CAs2O5 (P1)
functional: ML-r²SCAN
vibrational free energy F_vib at T = 298 K: 60 meV/atom